CsRbAu₂ZrS₄ in P2 / ML-r2SCAN+rVV10 shifted to the HSE06 gap / onset of direct absorption at 1 per μm 3.24 eV
Sr4NbVGa2O12 in Fddd / ML-r2SCAN shifted to the HSE06 gap / onset of direct absorption at 1 per μm 3.44 eV
NaBa2Al2F11 in I4/mmm / ML-r2SCAN shifted to the HSE06 gap / onset of direct absorption at 1 per μm 9.73 eV
Be₄Zn₂B₃P₃H₈N₄ in R-3m / ML-r2SCAN shifted to the HSE06 gap / onset of direct absorption at 1 per μm 4.12 eV
AgCuF₃ in P2₁/c / ML-r2SCAN+U shifted to the HSE06 gap / onset of direct absorption at 1 per μm 3.54 eV
HgBrCl in Ima2 / ML-r2SCAN+rVV10 shifted to the HSE06 gap / onset of direct absorption at 1 per μm 3.49 eV
Tl2Ag2TiTe4 in C222 / ML-r2SCAN+rVV10 shifted to the HSE06 gap / onset of direct absorption at 1 per μm 1.81 eV
GeS₂ in P-6c2 / ML-r2SCAN+rVV10 shifted to the HSE06 gap / onset of direct absorption at 1 per μm 3.48 eV
YGaBr₄ in C2/m / ML-r2SCAN+rVV10 shifted to the HSE06 gap / onset of direct absorption at 1 per μm 3.40 eV
Sc₂TiO₅ in C2/m / ML-r2SCAN+U shifted to the HSE06 gap / onset of direct absorption at 1 per μm 4.94 eV
Rb₂Ca₃CeSe₆ in C2/m / ML-r2SCAN+rVV10 shifted to the HSE06 gap / onset of direct absorption at 1 per μm 2.32 eV
BaCdPH in P3m1 / ML-r2SCAN shifted to the HSE06 gap + spin-orbit coupling / onset of direct absorption at 1 per μm 2.08 eV
Be₃ZnSn₄As₄P₄ in Pc / ML-r2SCAN shifted to the HSE06 gap / onset of direct absorption at 1 per μm 1.83 eV
Cs₂AgVSe₄ in Fddd / ML-r2SCAN+rVV10 shifted to the HSE06 gap / onset of direct absorption at 1 per μm 2.21 eV
CaNiPBr in R-3m / ML-r2SCAN+rVV10 shifted to the HSE06 gap / onset of direct absorption at 1 per μm 1.59 eV
Na₂Li₂VPdCl₁₀ in P4/mmm / ML-r2SCAN+rVV10 shifted to the HSE06 gap / onset of direct absorption at 1 per μm 1.77 eV